Machine-learning estimates, not calculations

InGaAs2 (001) [zincblende (100)] with a Cu (100) overlayer was studied in surrogate r2SCAN+rVV10 (remark: this method failed a lab check: work of separation), where its work of separation W_sep equals 1.78 J m⁻².
Within surrogate r2SCAN+rVV10, GaP (110) with a Ba3P2O8 (0001) overlayer is found to have a work of separation W_sep of 0.34 J m⁻².
Within surrogate r2SCAN+rVV10, CoSb3 (110) with a RbLaSe2 (10-14) overlayer is found to have a work of separation W_sep of 0.77 J m⁻².
Within surrogate r2SCAN+rVV10, HfSe3 (001) with a Si (110) overlayer is found to have a work of separation W_sep of 0.76 J m⁻².
Within surrogate r2SCAN+rVV10, ThO2 (111) with a Ge (100) overlayer is found to have a work of separation W_sep of 0.73 J m⁻².
Hf2Ge (211) with a Fe (110) overlayer was studied in surrogate r2SCAN+rVV10, where its work of separation W_sep equals 3.86 J m⁻².
Y (0001) deposited on HfSi (210) was studied in surrogate r2SCAN+rVV10 (remark: this method has passed no lab check, and failed one on pairs that react), where its work of separation W_sep equals 2.65 J m⁻².
P6/mmm TiB2(10-11) on P63/mmc CrSb(10-10) was studied in surrogate r2SCAN+rVV10, where its work of separation W_sep equals 2.53 J m⁻².